Estimates from a network trained on simulations for possibly hypothetical materials (not first-principles results)

Pt(111) on Zr-ended CaZrO3(010) (orthorhombic perovskite structure) by ML-r²SCAN+rVV10 (remark: this method failed a lab check) -> reversible work per unit area to separate the interface into two free surfaces 1.55 J/m2
Mg(0001)/CaF2(111) stack by ML-r²SCAN+rVV10 (remark: this method failed a lab check) -> reversible work per unit area to separate the interface into two free surfaces 0.30 J/m2
Ir(001) on Al-ended V2AlC(0001) (211 MAX structure) by ML-r²SCAN+rVV10 (remark: this method failed a lab check) -> reversible work per unit area to separate the interface into two free surfaces 5.54 J/m2
Pb(001)/ZnF2(110) stack by ML-r²SCAN+rVV10 (remark: this method failed a lab check) -> reversible work per unit area to separate the interface into two free surfaces 0.42 J/m2